Surrogate-model predictions

Compound, Symmetry, System, Functional, Remark, Result
diamond cubic Si, Fd-3m, Ag on Si's site next to interstitial Fe, ML-estimated HSE06, shallow levels aren't counted, transition level above valence band (+1/0) 0.53 eV
monoclinic HfO2, "P2_1/c, monoclinic", "vanadium diffusing interstitially, q=+2", ML-HSE, -, migration barrier 2.93 eV
3C-SiC, F-43m, Al_Si-O_Si pair, ML-predicted HSE06, shallow levels aren't counted, 0/-1 transition level relative to the CBM (downward) 0.51 eV
beta-Ga2O3, C2/m, Zn substituting for Ga next to the Cd-on-Ga substitution, surrogate HSE06, shallow levels aren't counted, ε(+1/0) referenced to the valence band edge 0.65 eV
wurtzite AlN, P63mc, "substitutional Ti on the Al sublattice next to an extra, interstitial O atom", estimated HSE06, -, binding energy of the neutral pair 1.2 eV
diamond, -, Al on C's site next to interstitial K, estimated HSE06, -, binding energy associated with Al_C(0) + K_i(+1) → Al_C–K_i(+1) 0.85 eV